Machine-learning estimates, not calculations

Q: What does estimated HSE06 give for the nearest-neighbour pair of B occupying one Zr site and one Y atom in place of a host Hf atom in Hf0.5Zr0.5O2 in hafnia's polar orthorhombic form, with Hf and Zr in alternate (001) planes?
A: The neutral-state association energy is 1.39 eV.

Q: What does ML-HSE06 give for a complex of substitutional P on the Ge site and substitutional Cl on the Ge site at nearest-neighbour separation in diamond-cubic Ge (space group Fd-3m)?
A: The energy lowering upon pairing, Cl_Ge(-1) + P_Ge(+1) → Cl_Ge–P_Ge(0) is 1.29 eV.